These calculated values have been blurred a little, so none is exact

{"compound": "ZrO2", "space_group": "P21/c", "system": "Pd migration by the interstitial mechanism, monoclinic, charge 0", "method": "approximate HSE06", "migration barrier (within the (1 0 0) plane) [eV]": 2.01}